Estimates, from a fitted model

Columns: ML-estimated thermal conductivity [W/(m K)]; ML-estimated highest zone-center phonon frequency [cm-1]
ZnCsS2 = 1.35 410
Rb3Sb7Te12 = 0.69 160
KSb3Pt2 = 7.3 200
TaNiP8 = 6.0 500
Ag0.77Ge0.23 = 42.6 170
Sc6ZnTe2 = 3.59 260
Cs3Bi2H6Cl3 = 0.82 1800
HgGeS3 = 1.15 430
Cr0.11Mn10.89Si19 = 7.9 500
Sc5PTe5 = 6.9 300
KAs2SbSe6 = 0.66 290
Sc4.8Y0.2SiSe4 = 15.2 340
Zr1.12Ni0.0098Ir0.9702Sn0.9 = 5.5 220
SrGeS3 = 1.20 440
Cu0.68K0.18Ag0.12InTe2 = 1.18 190
Co5PB1.88Al0.12 = 12.2 640
Ge2Cu = 39.3 250
In2Tl3AsS6 = 0.481 380
In2Er2CdTe7 = 0.71 190
Sb3Pt = 5.4 190
Ca3Ge2Se7 (P42/mnm) = 1.16 310
Al0.11Ga0.89N = 30.5 730
Pd2Si3 = 34.9 390
Fe2STe = 3.35 370